All values below are estimates from a machine-learned model of what the named method would give, not calculations or measurements. Some random noise has been added.

Question: For a single Nb interstitial with P on a host lattice site as its nearest neighbour in silicon, what is the defect-pair binding energy (all species neutral, positive for attraction) in estimated HSE06? Answer: 0.65 eV.
Estimated r2SCAN predicts the dopant segregation energy (best interface site relative to the semiconductor interior, negative if the interface is preferred) for substitutional Mg on the Si site in the interfacial region of PtSn (relaxed from COD 1539840)/Si(111) (remark: an idealized interface) to be -3.5 eV.
Evaluating the interfacial dopant segregation energy for an extra Al atom between lattice sites at the boundary between SiGe(110) and a film of Sc (remark: an idealized interface) with estimated r2SCAN gives about -2.7 eV.
The value we adopt for the estimated r2SCAN bulk-to-interface transfer energy (dopant energy at the best interface site minus that in the semiconductor) of interstitial Pt located at the Si(111)/Ir boundary (remark: an idealized interface) is -2.7 eV.
The estimated r2SCAN+rVV10 functional places the separation energy per unit area (after relaxation, impurity kept on the side that minimizes the energy) for the interface between Co(0001) and Pt-ended delafossite-type PtCoO2(0001) containing 10.4 atoms of Cl per square nanometre (remark: this method has passed no lab check, and failed one on pairs that react) at about 1.9 J/m2.
The estimated HSE06 prediction for the complex binding energy (sum of the two neutral formation energies minus that of the neutral pair) of bulk hexagonal BN with Co at an interstitial site sitting right next to C substituting for N is 4.1 eV.
Question: For substitutional N on the S site immediately neighbouring a single P atom replacing S in bulk 2H-WS2, what is the neutral-state binding energy in estimated HSE06? Answer: 0.72 eV.
For a cluster of four Ga substituted next to a vacancy in silicon (remark: all defects neutral), estimated HSE06 gives the cumulative binding energy as about 5.1 eV.
We consider C (Fd-3m) containing Nb at an interstitial site and Li at an interstitial site as nearest neighbours, for which the estimated HSE06 defect binding energy (pair and separate parts all uncharged, positive means bound) is about 3.2 eV.
Property: neutral-interstitial binding energy; system: an interstitial N atom bound to a vacancy decorated with three Sn on adjacent substitutional sites in germanium; estimated HSE06 value: 3.15 eV.
When the Cd(0001)/CoSi(110) (FeSi structure) stack with 11.1 atoms/nm² of Ti between the layers (remark: this method has passed no lab check, and failed one on pairs that react) is treated with estimated r2SCAN+rVV10, the separation energy per unit area (after relaxation, impurity kept on the side that minimizes the energy) is 2.0 J/m².
Estimated r2SCAN+rVV10 relaxed work of separation (cost per unit area of detaching the film, with the impurity on the more favourable face) for NiAl(110) in contact with α-MoB-type WB(112) across an interface containing C at a coverage of 0.15 ML (remark: this method has passed no lab check, and failed one on pairs that react): 3.0 J/m².
Modelling the interface between Au(111) and ReO3(110) (rhenium trioxide structure) containing 12.6 H atoms per square nanometre (remark: not checked against measurements) with estimated r2SCAN, one finds that the interfacial work of separation is about 0.1 J/m2.
